Surrogate-model predictions

ML-DFT-HSE06 run on zincblende BAs, interstitial ruthenium (Ru_i) diffusion, charge state +4 finished: migration barrier = 2.89 eV
ML-DFT-HSE06 run on α-Al2O3 (R-3c), Ca on Al's site next to Te on O's site finished: association energy for Ca_Al^{1+} + Te_O^{3+} -> (Ca_Al-Te_O)^{4+} (positive means attraction) = 3.13 eV
estimated DFT-HSE06 run on wurtzite AlN (P63mc), La on Al's site next to Sn on Al's site (remark: shallow levels aren't counted) finished: trap level E_t − E_v (1+/1−) = 4.37 eV
estimated DFT-HSE06 run on InGaZnO4 (P2/m), Mg on In's site next to Mn on Zn's site, an ordered alloy (remark: shallow levels aren't counted) finished: trap level E_t − E_v (2+/1+) = 0.33 eV
ML-DFT-r2SCAN run on diamond-cubic Ge, interstitial silver (Ag_i) diffusion, charge state 0 finished: migration barrier = 0.28 eV
ML-predicted DFT-HSE06 run on ordered Hf0.5Zr0.5O2 (Pc), boron–carbon complex (BZr–CO), atomically ordered alloy finished: association energy for B_Zr^{1-} + C_O^{2-} -> (B_Zr-C_O)^{3-} (positive means attraction) = 0.57 eV
surrogate DFT-HSE06 run on MgO (Fm-3m), N on O's site next to interstitial Cl (remark: shallow levels aren't counted) finished: trap depth E_c − E_t (1+/0) = 4.74 eV
ML-estimated DFT-HSE06 run on h-BN (P63/mmc), vacancy–chromium complex (Vac_N–Cr_i) (remark: shallow levels aren't counted) finished: trap level E_t − E_v (1+/0) = 3.29 eV
ML-estimated DFT-HSE06 run on monoclinic ZrO2 (P21/c), Mg on Zr's site next to interstitial C finished: association energy for Mg_Zr^{2-} + C_i^{1+} -> (Mg_Zr-C_i)^{1-} (positive means attraction) = 1.34 eV
ML-estimated DFT-HSE06 run on diamond (C), selenium–carbon complex (Se_C–C_i) finished: association energy for neutral defects (positive means attraction) = 5.14 eV
estimated DFT-HSE06 run on HfO2 (Pca21), Al on Hf's site next to S on O's site finished: association energy for Al_Hf^{1-} + S_O^{6+} -> (Al_Hf-S_O)^{5+} (positive means attraction) = 3.65 eV
ML-estimated DFT-HSE06 run on anatase TiO2, sulfur–vacancy complex (SO–VO) (remark: shallow levels aren't counted) finished: trap level E_t − E_v (8+/6+) = 1.62 eV
ML-predicted DFT-HSE06 run on zinc-blende AlAs (F-43m), Be on Al's site next to interstitial Fe (remark: shallow levels aren't counted) finished: trap level E_t − E_v (1+/0) = 0.6 eV
ML-DFT-r2SCAN run on diamond-cubic Si, interstitial gallium (Ga_i) diffusion, charge state +3 finished: migration barrier = 1.14 eV
surrogate DFT-r2SCAN run on zincblende GaP, interstitial nitrogen (N_i) diffusion, charge state 0 finished: migration barrier = 1.36 eV
ML-DFT-HSE06 run on 4H-SiC, bismuth–magnesium complex (BiC–MgC) finished: association energy for Bi_C^{1+} + Mg_C^{0} -> (Bi_C-Mg_C)^{1+} (positive means attraction) = 1.32 eV
ML-DFT-r2SCAN run on tetragonal SnO, interstitial magnesium (Mg_i) diffusion, charge state +2 finished: migration barrier = 0.64 eV
ML-estimated DFT-HSE06 run on beta-Ga2O3 (C2/m), chlorine–lithium complex (ClO–LiGa) finished: association energy for E_F = E_v + E_g/2 (positive means attraction) = 1.67 eV
estimated DFT-HSE06 run on rutile SnO2, nitrogen–beryllium complex (N_O–Be_i) finished: association energy for N_O^{4+} + Be_i^{2+} -> (N_O-Be_i)^{6+} (positive means attraction) = -2.1 eV
ML-DFT-HSE06 run on zincblende InP (F-43m), lithium–selenium complex (LiIn–SeP) (remark: shallow levels aren't counted) finished: trap level E_t − E_v (0/1−) = 0.1 eV
ML-predicted DFT-HSE06 run on sinoite (Si2N2O), oxygen–nitrogen complex (O_N–N_i) finished: association energy for E_F = E_v + E_g/2 (positive means attraction) = 2.69 eV
surrogate DFT-HSE06 run on zinc-blende GaAs (F-43m), F on As's site next to Ti on Ga's site (remark: shallow levels aren't counted) finished: trap level E_t − E_v (1−/2−) = 1.32 eV
ML-predicted DFT-HSE06 run on quartz-type GeO2, phosphorus–yttrium complex (PO–YGe) (remark: shallow levels aren't counted) finished: trap depth E_c − E_t (2+/0) = 2.7 eV
ML-predicted DFT-HSE06 run on rhombohedral LaAlO3 (R-3c), manganese–nitrogen complex (MnLa–NO) finished: association energy for Mn_La^{1+} + N_O^{3+} -> (Mn_La-N_O)^{4+} (positive means attraction) = 0.98 eV